Surrogate-model predictions for possibly hypothetical materials (not calculations)

- Ag5Ca4Ge3 (P4, #75): ML-r²SCAN E_f -0.45 eV per atom
- Pb15SnTe16(111) (Im-3m, #229): ML-r²SCAN surface energy γ 0.27 J m-2
- Mg9W12O2H2S24Br16 (P3, #143): ML-HSE predicted energy gap 2.23 eV
- Sr2TeSe (P-4m2, #115): ML-HSE optical permittivity ε_opt 4.29
- Ni2Nb2Mn2O9 (C2, #5): ML-r²SCAN incompressibility 153 GPa
- Pt3Nb4Se6S8(0001) (P-3, #147): ML-r²SCAN r2SCAN-calculated adsorption energy E_ads for H2O -0.47 eV
- Ba9Sb2Pb3O10 (P-6, #174): ML-HSE optical permittivity ε_opt 5.87
- SnHg2Cl6 (C2/m, #12): ML-r2SCAN+rVV10 effective mass of holes 1.71 m_0
- Re(0001) bonded to YVO4(110): ML-r2SCAN+rVV10 (remark: this method failed a lab check) interfacial work of separation 1.21 J m-2
- Al2TeSe4 (I4/m), (001) surface, from the bulk band edges: ML-r2SCAN+rVV10 ionization potential (IP) 5.82 eV
- Ta dissolved in Ti at 600 K: ML-r²SCAN free energy of grain boundary segregation -0.21 eV
- LiGe3N4 (Aea2), Li on N's site: ML-HSE (remark: further charges may be stable) (0/-1) thermodynamic transition level above the valence band edge 2.93 eV
- ZrCa2O4(100) (Pbam, #55), from the bulk band edges: ML-HSE ionization potential (IP) 6.18 eV
- CdCa4Sb (Amm2, #38): ML-r²SCAN E_f -0.60 eV per atom
- CaSO4(100) (Cmcm) covered by HfTe2(0001) (P-3m1): ML-r2SCAN+rVV10 (remark: this method failed a lab check) interfacial work of separation 0.22 J m-2
- CoAl3O6 (Ia-3): ML-r²SCAN E_f -2.79 eV per atom
- RhO2 on c-BN(110): ML-r2SCAN with HSE06 band edges (remark: this method failed a lab check) Schottky barrier height for electrons 4.59 eV
- SnWO4(010) (Pnna) covered by 4H SiC(11-20): ML-r2SCAN+rVV10 (remark: this method failed a lab check) interfacial work of separation 1.02 J m-2
- ScAl7N8 (Cm, #8): ML-r2SCAN, quasi-harmonic to first order average linear CTE at 300 K (r2SCAN) 3.1 ppm/K
- InGaP2(110) covered by LaPb3: ML-r²SCAN interface energy 0.05 J m-2
- InP(100) (F-43m) covered by MgCu2(110) (Fd-3m), fit 2: ML-r2SCAN+rVV10 (remark: this method failed a lab check) interfacial work of separation 2.26 J m-2
- FeZnNaH6 (F-43m, #216): ML-HSE predicted energy gap 2.52 eV
- AuIn2(111) contact to 1L TiS3: ML-r2SCAN+rVV10 work of separation without relaxation 0.55 J m-2
- TiC(100) contact to 1L α-In2Se3 (octahedral In down): ML-r2SCAN+rVV10 with HSE06 band edges (remark: this method failed a lab check) Schottky barrier height for electrons -0.37 eV